Estimated by a model fitted to DFT

formula & space group & case & method & remark & result \\
\hline
alpha-Al2O3 & R-3c & Si on O's site next to interstitial Cr & ML-predicted HSE06 & shallow levels aren't counted & acceptor ionization energy (0/-) 5.34 eV \\
monoclinic HfO$_{2}$ & - & Co-Na pair (Co$_{i}$–Na$_{i}$) & ML-estimated HSE06 & shallow levels aren't counted & E(+/0) - E$_{VBM}$ 4.74 eV \\